Surrogate-model predictions

ML-r2SCAN+rVV10 run on rhombohedral Pt2Te3 (0001) on a fcc Pd (111) substrate finished: work of separation per unit area = 2 J/m2
ML-r2SCAN+rVV10 run on cubic HfN (100) on a cubic HfRu (110) substrate finished: work of separation per unit area = 3.3 J/m2
ML-r2SCAN+rVV10 run on hexagonal Re (10-10) on a fcc Pd (110) substrate finished: work of separation per unit area = 4.4 J/m2
ML-r2SCAN+rVV10 run on cubic ScPt3 (100) on a hexagonal V2AlC (0001) substrate finished: work of separation per unit area = 5.4 J/m2
ML-r2SCAN+rVV10 run on β-Mo2N (001) on a bcc W (100) substrate finished: work of separation per unit area = 4.7 J/m2
ML-r2SCAN+rVV10 run on C15 ZrW2 (111) on a rhombohedral Al2O3 (0001) substrate (remark: this method failed a lab check: work of separation) finished: work of separation per unit area = 2.6 J/m2
ML-r2SCAN+rVV10 run on C15 HfMo2 (110) on a defect chalcopyrite ZnAl2Se4 (100) substrate (remark: this method failed a lab check: work of separation) finished: work of separation per unit area = 1.9 J/m2
ML-r2SCAN+rVV10 run on P63/mmc Ru(10-10) on Pnma PdGe(101) finished: work of separation per unit area = 3.9 J/m2
ML-r2SCAN+rVV10 run on L12 NbRh3 (111) on a hexagonal SrAg5 (0001) substrate finished: work of separation per unit area = 3 J/m2
ML-r2SCAN+rVV10 run on orthorhombic ScSi (111) on a B2 HoRh (111) substrate finished: work of separation per unit area = 3 J/m2
ML-r2SCAN+rVV10 run on cubic LaZn (111) on a tetragonal CoPt (001) substrate finished: work of separation per unit area = 3.6 J/m2
ML-r2SCAN+rVV10 run on monoclinic Pt5Se4 (001) on an orthorhombic Cr3C2 (100) substrate finished: work of separation per unit area = 2.7 J/m2
ML-r2SCAN+rVV10 run on cubic C (100) on a tetragonal Ba2ZrO4 (001) substrate finished: work of separation per unit area = 0.6 J/m2
ML-r2SCAN+rVV10 run on tetragonal Y2BiO2 (101) on a rhombohedral PtTe (0001) substrate finished: work of separation per unit area = 0.9 J/m2
ML-r2SCAN+rVV10 run on NaCl-type ThGe (100) on a tetragonal MoSi2 (001) substrate finished: work of separation per unit area = 2.2 J/m2
ML-r2SCAN+rVV10 run on P63/mmc Ru(0001) on I4/mmm K2UO4(001) (remark: this method failed a lab check: work of separation) finished: work of separation per unit area = 0.5 J/m2